| formula | space group | method | plasma frequency [eV] |
|---|---|---|---|
| Y-Mg-Ir-Os compound Y3Mg11IrOs | P1 | ML-r2SCAN | 2.89 |